Within ML-r2SCAN+rVV10, triclinic AgInMg3S5 (space group No. 1) is found to have a K0 of 60 GPa. two-layer Al2Zr2O5(OH)4 (bulk space group 1) was studied in ML-r2SCAN+rVV10 (remark: this method failed a lab check), where its separation energy per unit area equals 0.628 J/m². a-Al2O3-ZrO2-Nb2O5 (32.1 mol% Al2O3 and 20.6 mol% Nb2O5, balance ZrO2) was studied in ML-r2SCAN+rVV10 (remark: a learned potential made the glass), where its Young's modulus E equals 125 GPa. the interface of Sr0.5Pb0.5Zr0.75Hf0.25O3 with SrxCa1−xZrO3 (x = 0.5), coherently strained to (001)-oriented YInO3 was studied in an ML model of a dielectric-dependent hybrid + SOC (remark: this method failed a lab check), where its valence band step from the second layer to the first layer equals 1.30 eV. monoclinic MoO24Sn11 (space group No. 12) was studied in ML-DFT-r2SCAN, where its shear modulus equals 99 GPa. Si in dilute solid solution in fcc Al was studied in ML-DFT-r2SCAN, where its solution energy relative to the elemental solute equals 0.66 eV. tetragonal O4SnSr2 (space group No. 139) was studied in ML-DFT-HSE06, where its predicted electronic band gap equals 4.45 eV. orthorhombic H4N12P6Sr (space group No. 64) was studied in ML-r2SCAN+rVV10, where its average electron effective mass equals 0.74 m_e. Within ML-HSE06 + SOC, Si0.25Ge0.75/In0.25Al0.75P on GaAs(001) (remark: this method failed a lab check) is found to have a valence band step from the second layer to the first layer of 1.22 eV. triclinic BiO48V16Zn15 (space group No. 1) was studied in ML-r2SCAN+U and HSE06, where its total (electronic + ionic) dielectric constant equals 18.0. tetragonal P2Pd2Ru4Sr (space group No. 83) was studied in ML-DFT-r2SCAN, where its K0 equals 172 GPa. Hf4Ta4AsN3 (space group P4/nmm) was studied in ML-PBEsol + SOC, where its resistivity ρ at 300 K equals 33.4 μΩ-cm. an Os (0001) coating on Ti-terminated Ti3SiC2 (0001) (312 MAX structure) was studied in ML-r2SCAN+rVV10 (remark: this method failed a lab check), where its interface separation energy equals 5.93 J/m². the interface of AgTaO3 with LaAlxLu1−xO3 (x = 0.75), coherently strained to (001)-oriented AgNbO3 was studied in an ML model of a dielectric-dependent hybrid + SOC (remark: this method failed a lab check), where its valence band step from the second layer to the first layer equals 0.35 eV. Within ML-DFT-r2SCAN, rhombohedral Ga3Li48Mn (space group No. 166) is found to have a shear modulus of 8.9 GPa. Pnma NiSi(111) on C2/m Ga4GeO8(001) was studied in ML-r2SCAN+rVV10 with HSE06 band edges (remark: this method failed a lab check), where its Schottky barrier height for electrons equals 0.83 eV.